- MoSe2 monolayer in contact with Nb(110): ML-r2SCAN+rVV10 unrelaxed interfacial cleavage energy 1.7 J/m^2
- MoTe2 monolayer in contact with MoSi2(110): ML-r2SCAN+rVV10 unrelaxed interfacial cleavage energy 0.9 J/m^2
- ZrS3 monolayer in contact with NbSe2: ML-r2SCAN+rVV10 unrelaxed interfacial cleavage energy 0.3 J/m^2
- GeS monolayer in contact with Zr(0001): ML-r2SCAN+rVV10 unrelaxed interfacial cleavage energy 5.2 J/m^2
- PtSe2 monolayer in contact with Ru(10-10): ML-r2SCAN+rVV10 unrelaxed interfacial cleavage energy 2.6 J/m^2
- BiOI monolayer in contact with Zn(10-10): ML-r2SCAN+rVV10 unrelaxed interfacial cleavage energy 0.3 J/m^2
- monolayer WSi2N4 on ZrTe2: ML-r2SCAN+rVV10 unrelaxed interfacial cleavage energy 0.3 J/m^2
- MoSi2N4 monolayer in contact with TiSe2: ML-r2SCAN+rVV10 unrelaxed interfacial cleavage energy 0.3 J/m^2
- SnS monolayer in contact with TaN(100): ML-r2SCAN+rVV10 unrelaxed interfacial cleavage energy 2.6 J/m^2
- GeS monolayer in contact with Sb(01-12): ML-r2SCAN+rVV10 unrelaxed interfacial cleavage energy 0.4 J/m^2
- ZrSe2 monolayer in contact with NbN(100): ML-r2SCAN+rVV10 unrelaxed interfacial cleavage energy 1.4 J/m^2
- Bi2Se3 monolayer in contact with TiTe2: ML-r2SCAN+rVV10 unrelaxed interfacial cleavage energy 0.3 J/m^2
- WSi2N4 monolayer in contact with RhTe2: ML-r2SCAN+rVV10 unrelaxed interfacial cleavage energy 0.3 J/m^2
- TiS3 monolayer in contact with Pt(100): ML-r2SCAN+rVV10 unrelaxed interfacial cleavage energy 2.2 J/m^2
- monolayer Bi2Te3 on Ag(100): ML-r2SCAN+rVV10 unrelaxed interfacial cleavage energy 0.8 J/m^2
- BiOBr monolayer in contact with Nb2CS2: ML-r2SCAN+rVV10 unrelaxed interfacial cleavage energy 0.2 J/m^2